Every entry in this file is a machine-learned estimate of what the listed functional would return, not a calculated or measured result. Some random noise has been added.

Based on surrogate r2SCAN+rVV10, the work of separation (relaxed, with the impurity staying on whichever surface gives the lower energy) for the interface between Ru(0001) and Si-ended La2SiO5(010) (X1 oxyorthosilicate structure) containing B at 12.9 atoms per nm² (remark: this method failed a lab check: a work of adhesion's change between two substrates) is estimated at 1.3 J/m2.
The bulk-to-interface segregation energy obtained with surrogate r2SCAN for Bi occupying one Si site at the interface of Zr3Cu4Si2 (relaxed from COD 1539121) on Si(110) (remark: an idealized interface) is -1.4 eV.
Based on surrogate HSE06, the binding energy (cost of moving the two defects far apart, all species neutral) for a single Hf atom replacing Ge in the first coordination shell of La on a host lattice site in Ge (Fd-3m) is estimated at 2.2 eV.
System: the nearest-neighbour configuration of Ni at an interstitial site and Fe occupying one Si site in SiGe, ordered as zinc blende (the real alloy is random) (remark: all defects neutral); functional: surrogate HSE06; defect-pair binding energy: 1.4 eV.
Result for the first-neighbour pair formed by the Li-on-Al substitution and Hf at an interstitial site in wurtzite AlN, surrogate HSE06 level, binding energy (energy released when two neutral defects form a neutral pair): 7.13 eV.
The predicted segregation energy (energy change on moving the dopant from inside the semiconductor to its most stable interface site) for ZrSi2 (C49) on SiGe(001) with one W atom in an interstitial position at the interface (remark: an idealized interface), using surrogate r2SCAN, is -2.3 eV.
Density functional theory with surrogate HSE06 puts the pair stabilization energy (energy saved by combining two neutral defects into a neutral complex) for Re at a site normally held by Ge and Se on the Ge sublattice in adjacent positions in the SiGe (F-43m) lattice at 1.9 eV.
The defect-pair binding energy obtained with surrogate HSE06 for an extra vanadium atom between lattice sites immediately neighbouring an extra Pd atom between lattice sites in fluorite CaF2 (remark: all defects neutral) is about 1.0 eV.
The value we adopt for the surrogate HSE06 defect-pair binding energy of the Te monovacancy in the first coordination shell of Mg substituting for Zn in zinc-blende ZnTe (remark: all defects neutral) is 0.61 eV.
System: X1 oxyorthosilicate-type La2SiO5(100) covered first with a sheet density of 7.6e14 Mg atoms per cm² and then with Pt(001) (remark: not checked against measurements); functional: surrogate r2SCAN; relaxed adhesion energy (work per area to split the interface, minimized over which surface keeps the impurity): 1.57 J/m².
With the surrogate r2SCAN functional, the segregation energy for the Ni_i defect at the interface between amorphous Y0.6B0.4O1.5 and Si(001) (remark: an idealized interface; a learned potential made the glass) works out to about 0.2 eV.
In the surrogate HSE06 description of a single Se atom replacing N next to one Cr atom in an interstitial position in Si3N4 (remark: all defects neutral), the defect-defect binding energy is 0.1 eV.
The surrogate r2SCAN+rVV10 prediction for the relaxed separation work of Sb(0001) on ZrO2-ended cubic perovskite-type BaZrO3(001) with F at 1.06 monolayer coverage trapped beneath the film (remark: this method failed a lab check: a work of adhesion's change between two substrates) is 0.90 J/m².
Applied to Mo(110) bonded to Mo-ended cubic perovskite-type SrMoO3(001) with a sheet density of 4.8e14 O atoms per cm² in between (remark: not checked against measurements), surrogate r2SCAN gives the work of separation (relaxed, with the impurity staying on whichever surface gives the lower energy) as 1.2 J/m2.
The predicted pair binding strength (energy by which the neutral pair lies below its separate neutral constituents) for silicon with substitutional Bi on the Si site sitting right next to Ta at an interstitial site, using surrogate HSE06, is 0.2 eV.
